These calculated values have been blurred a little, so none is exact.

For Cd in place of Ga or In at the interface of In0.25Ga0.75As on GaAs(001) (0.78×10¹⁴ per cm²), the segregation energy (from the interior of GaAs) expected from approximate DFT (r2SCAN) is about -0.15 eV.
Entry for GeH/PtSTe bilayer (remark: this method failed a lab check: barrier for holes): approximate r2SCAN+rVV10 with HSE06 band edges hole barrier from the lower sheet into the upper = about -0.1 eV.
Going by approximate hybrid DFT (HSE06), the transition level below conduction band (-1/-2) for a pair made of substitutional Bi and a Si vacancy in elemental silicon-I (remark: at or just beyond a band edge in HSE06) should be about -0.2 eV.
Approximate HSE06 with spin–orbit coupling segregation energy from the bulk for Se for Si in plane 2 (site 2, with 2 Ge and 2 Si as neighbours) at a contact of amorphous Ti0.50(Si,Ge)0.50 on Si0.5Ge0.5, wide sample 7: -1.7 eV.
Property: segregation energy per defect; system: a Σ11(332) grain boundary in iridium with chlorine replacing the host atoms at the most spacious and most crowded sites; approximate r2SCAN+rVV10 (Ansatz, on a learned potential's structure, mesh ang: 24) value: -2.6 eV.
Applied to ZrCr<sub>2</sub>/N-terminated diamond(100) (remark: this method failed its lab check), approximate r2SCAN with HSE06 band edges gives the electron barrier as about 2.8 eV.
Our approximate DFT (r2SCAN) estimate of the binding energy (positive if they attract) (Mg_Ti(-2) + Nb_Ti(+1) → Mg_Ti–Nb_Ti(-1)) for a pair made of substitutional Mg on the Ti site and substitutional Nb on the Ti site in tetragonal strontium titanium trioxide (remark: sensitive to the host's soft mode; the perfect host can distort, which the reference lacks) is about -0.07 eV.
The predicted hole barrier from the first layer into the second for MgSe/Zn<sub>x</sub>Cd<sub>1−x</sub>Se (x = 0.5625) grown on InP(001), using approximate HSE06 with spin–orbit coupling, is about -0.9 eV.
[approximate r2SCAN+rVV10 with HSE06 band edges] The conduction offset (film less substrate) for Fm-3m Ba<sub>2</sub>MgWO<sub>6</sub>(110) grown on F-43m BeTe(110) is -1.2 eV.
When Li<sub>i</sub> migration in monoclinic zirconium(IV) oxide (charge state +1) is treated with approximate hybrid DFT (HSE06), the migration barrier (within the (1 0 0) plane) is 1.73 eV.
Note on Sn on Si's site next to Zr on Si's site in α-quartz SiO2 (P3221): transition level above valence band (+1/0) with approximate PBE0 is 1.0 eV.
When a pair made of substitutional C on the O site and substitutional Ca on the Zr site in m-zirconium(IV) oxide is treated with approximate DFT (r2SCAN), the lowest energy found relative to the nearest pair (charge -4, 3.88 Å apart) is -0.7 eV.
Estimated binding energy (positive if they attract) (v_Al(+1) + H_i(+1) → v_Al–H_i(+2)) for a vacancy of Al next to interstitial H in rhombohedral LaAlO3 (R-3c) (remark: the host may rearrange around v_Al–H_i(+2); the host may rearrange around v_Al(+1)) (approximate PBE0): 1.9 eV.
In approximate hybrid DFT (HSE06), the binding energy (positive if they attract) (between neutral defects) associated with As on Si's site next to Hf on Si's site in alpha-quartz SiO2 (P3221) is about 0.26 eV.
For Pnma PdSi(011)/P6/mmm AlB<sub>2</sub>(0001), the approximate r2SCAN+rVV10 work of separation is 2.24 J/m².
The approximate hybrid DFT (HSE06) number for the transition level below conduction band (+1/-1) of N on O's site next to Si on Hf's site in HfO2 (Pca21) is 3.8 eV.
What does approximate hybrid DFT (HSE06) give for the metastable transition level below conduction band (+1/0) of a pair made of substitutional O on the As site and interstitial H in ZB gallium monoarsenide? 1.51 eV.
The approximate DFT (r2SCAN) data give the lowest energy found relative to the nearest pair (charge -4, 4.64 Å apart) for a pair made of substitutional N on the O site and a La monovacancy in rhombohedral lanthanum aluminium oxide (#167) as -0.14 eV.
